ML-r2SCAN with HSE06 band edges gives Be on Sr's site in Sr2BeSb2 [I4] (in the growth that favours it most) (remark: further charges may be stable) a formation energy with Fermi level in mid gap of 1.8 eV.
ML-r²SCAN predicts that a-W-Y-Nb-O (cation ratio W:Y:Nb = 44:30:26) (remark: a learned potential made the glass) has a static dielectric constant of 14.
ML-r2SCAN with HSE06 band edges predicts that F on Se's site in Rh2Ge3Se3 [R-3] (in the growth that favours it most) (remark: further charges may be stable) has a formation energy with Fermi level in mid gap of 1.8 eV.
ML-HSE gives tetragonal Si₄Ge₂Te₃ [I4/mmm, No. 139] a predicted band gap of 0.0 eV.